A fitted model's guesses for possibly hypothetical materials (not simulated directly).

Cs₂HgSnS₄ (I4₁22, No. 98) by ML-r2SCAN+rVV10 => estimated band gap 2.45 eV
CeTi₇O₁₆ (Cm, No. 8) by ML-r2SCAN => high-frequency dielectric constant 5.94
ice XI (H₂O), one oxygen and one hydrogen atom with their lattice sites swapped, charge: 0 by ML-r2SCAN => formation energy of a close antisite pair 2.70 eV
TiIrZn (Cmcm, No. 63), Zn vacancy migration, path: the easiest by ML-r2SCAN on a learned potential's paths => migration barrier 0.75 eV
Zr₂Pt₉Au (P4/mmm, No. 123), (113) surface by ML-r2SCAN => work function 5.06 eV
I4mm Pb2ZrTiO6(110) [perovskite (100)] on P4/mbm YB4(001) by ML-r2SCAN+rVV10 (remark: this method failed a lab check) => ideal work of separation 2.81 J m-2
Sc2TeO6 (P321), Sc and Te on each other's sites, charge: 0 by ML-r2SCAN => formation energy of a close antisite pair 3.05 eV
amorphous Hf₃₈Se₃₀S₂₂Ge₁₀ by ML-r2SCAN with HSE06's shift (remark: a learned potential made the glass; this method failed a lab check) => estimated Tauc gap 2.29 eV
Al2Ge2O7 (Fd-3m), at 300 K by ML-r2SCAN => κ_lat without phonon-isotope scattering 4.9 W/mK
YbY2AlCu2 (P2/c) by ML-r2SCAN => modulus of rigidity (G) 24.0 GPa
AlV₂Zn₆SnRu₂ (C2/m, No. 12) by ML-r2SCAN => modulus of rigidity (G) 63 GPa
Fm-3m NiSi2(111) on F-43m BAs(110), fit 3 by ML-r2SCAN+rVV10 with HSE06 band edges (remark: this method failed a lab check) => n-type barrier height 1.40 eV
1L-WSi₂N₄ in contact with Pb(110) by ML-r2SCAN+rVV10 => unrelaxed work of separation W_sep 0.29 J m-2
chalcopyrite BeGeP₂, O-on-P substitution by ML-HSE06 (remark: further charges may be stable) => (-/0) charge transition level above the VBM 1.08 eV
K2TlBi (Pbcm), Bi migration by the interstitial mechanism, path: the easiest by ML-r2SCAN on a learned potential's paths => migration barrier 0.34 eV
Bi₂SbPt₁₅S₃ (Cmcm, No. 63), (112) surface by an ML model of the study of adsorption in HSE06+D4 (starting from r2SCAN's structures) => adsorption energy of hydrogen from HSE06 with the D4 dispersion correction -0.78 eV
La2O2Te (P-3m1) by ML-r2SCAN+rVV10 => average LTC at 300 K excluding isotope scattering, from r2SCAN Boltzmann transport calculations 8.8 W/mK
amorphous Se₄₉As₂₅Sb₁₅Te₁₁ by ML-r2SCAN+D3 (remark: a learned potential made the glass) => formation energy E_f -0.05 eV atom⁻¹
Ce(111)/LiYF₄(112) (scheelite type) interface by ML-r2SCAN+rVV10 with HSE06 band edges => n-type barrier height 2.75 eV
Zr₅Zn₂Sb (I4/mcm, No. 140) by ML-PBEsol with spin–orbit coupling => ρ(300 K) 113 micro-ohm cm
P6₃/mmc C(0001) on top of P3̄m1 Pr₂O₂Se(011̄1) by ML-r2SCAN+rVV10 with HSE06 band edges (remark: this method failed a lab check; 4f levels left out) => n-type barrier height 2.36 eV
Al₂O₃ (R3̄c, No. 167), Mg-on-Al substitution by ML-HSE06 (remark: further charges may be stable) => (-/0) charge transition level above the VBM 0.69 eV
amorphous SiO₂-La₂O₃-Y₂O₃ (molar ratio 94.7:3.7:1.6) by an ML model of a learned potential => dens. 2.53 g cm⁻³
CrTiBr₆ (C2/c, No. 15) by ML-r2SCAN+U+rVV10 => effective hole mass 6.4 mₑ
La₃MgZn₄ (R3̄m, No. 166) by ML-r2SCAN => bulk elastic modulus 49.9 GPa
Pm-3m HoMg(100) on P213 ZrOS(100) by ML-r2SCAN+rVV10 with HSE06 band edges (remark: this method failed a lab check; 4f levels left out) => n-type barrier height 0.47 eV
Pt(001)/Li-terminated LiAlO₂(101) (γ-LiAlO2 type) interface by ML-r2SCAN+rVV10 with HSE06 band edges => n-type barrier height 3.35 eV
BiSc(BO₃)₂ (C2, No. 5) by ML-HSE06 => estimated band gap 5.18 eV
Cu(111) on AlF3(01−12) (rhombohedral trifluoride structure) by ML-r2SCAN+rVV10 (remark: this method failed a lab check) => ideal work of separation 0.38 J m-2
CsRb₂KBr₄ (P2, No. 3) by ML-r2SCAN+rVV10 => effective hole mass 3.9 mₑ
Y₃PtIn₃Ge₂ (P6̄2m, No. 189) by ML-r2SCAN => unscreened plasma frequency 3.29 eV
titanite-type CaAlTaO₅, Co-on-Ca substitution by ML-r2SCAN with HSE06 band edges (remark: further charges may be stable) => (0/+) charge transition level above the VBM 1.75 eV